Compound	Symmetry	Method	Elastic stiffness constant C33 [GPa]
MnGe2S4	Pnma	ML-r2SCAN	49
Ga4Dy2O9	P-1	ML-r2SCAN	241
LiFe3B4	Pm	ML-r2SCAN	351
Rh3VNb2Ba6O18	P1	ML-r2SCAN	227
Sr3LaZn4	P4/mmm	ML-r2SCAN	56
TiVP6	P4222	ML-r2SCAN	253
Li2Sr3ZnAl5	P-6m2	ML-r2SCAN	78
Al4BaSi2	R-3m	ML-r2SCAN	113
RuIrSr2N	P4/mmm	ML-r2SCAN	339
AgTa2S6	C2/m	ML-r²SCAN+rVV10	113
La4ZnSi3	Cm	ML-r2SCAN	109
Rh3CoGaZr3Y2	P4/m	ML-r2SCAN	179
SnTeS	Pnma	ML-r²SCAN+rVV10	31
HTaO3	P4/mbm	ML-r2SCAN	305
SnAlFe	I4mm	ML-r2SCAN	174
Ir14H18CuMo4Cl10S13	P-1	ML-r²SCAN+rVV10	64
CdCa2P2	Ibam	ML-r2SCAN	96
UPbBa3S6	R-3c	ML-r²SCAN+rVV10	99
Nb2Ca6O11	P1	ML-r2SCAN	212
RhMnB	Pmma	ML-r2SCAN	345
W6Fe3Mn12NiNaO36	P1	ML-r²SCAN+U	196
Bi2TaSc6	P-62m	ML-r2SCAN	103
Mg7Nd4Si6	C2/m	ML-r2SCAN	133
Nb6LuCsBr18	I4_1/a	ML-r²SCAN+rVV10	48